Formula, Space group, Case, Theory, Remark, Result
ZnS, I-43m, V on Zn's site, ML-r2SCAN+rVV10 with HSE06 band edges, further charges may be stable, (+1/0) CTL above the VBM 2.00 eV
amorphous Si62Sc38 oxynitride with 34% N, -, -, ML-DFT (r2SCAN), a learned potential made the glass, formation energy per atom (ΔEf) -2.50 eV per atom
Rh(111) on La2O3(0001) (A-type sesquioxide structure), -, -, ML-r2SCAN+rVV10 with HSE06 band edges, -, n-type Schottky barrier height 2.63 eV
iron (110)/Al-ended titanium aluminum carbide 312 (0001), -, -, ML-r2SCAN+rVV10, this method failed a lab check, separation work 3.89 J/m²
cadmium chloride (0001) (R-3m)/gallium arsenide (110) (F-43m) heterojunction, -, -, ML-r2SCAN+rVV10 with HSE06 band edges, -, VBM of the film relative to the substrate -3.65 eV
Co2MnSi (110) (Fm-3m) contact to yttrium dititanate (100) (Fd-3m), -, -, ML-r2SCAN+rVV10 with HSE06 band edges, this method failed a lab check, n-type Schottky barrier height 1.01 eV
LiMnInCl6, P-31c, -, ML-r2SCAN+U, -, hole effective mass 5.7 m_0
InOs/a-HfO2, -, -, ML-DFT (r2SCAN), a learned potential made the glass; this method failed a lab check, metal gate effective work function 3.95 eV